Q: What does ML-r2SCAN+rVV10 give for Tl2CHF (P3m1, no. 156)?
A: The ΔEf is -0.60 eV atom⁻¹.

Task: estimate the ML-r²SCAN result for Na2Ti2VN5 (P21/c).
Answer: ΔEf -1.22 eV atom⁻¹